# Estimates from a network trained on simulations

When rhombohedral Ga3In8Cu (space group #160) is calculated with ML-DFT (r2SCAN), the resistivity–mean free path product along the best axis is 10.5 ×10⁻¹⁶ Ω m².

When orthorhombic Zr2Hf (space group #58) is calculated with ML-DFT (r2SCAN), the resistivity–mean free path product along the best axis is 12.9 ×10⁻¹⁶ Ω m².